## β-Al0.75Ga1.25O3/β-Al1.5Ga0.5O3 on β-Al0.5Ga1.5O3(001)
an ML model of a dielectric-dependent hybrid + spin-orbit coupling results
remark: this method failed a lab check
electron barrier from the first layer into the second: 0.66 eV

## rhombohedral Cs3SbSeS3 (R3c)
ML-r2SCAN+rVV10 results
predicted band gap: 2.52 eV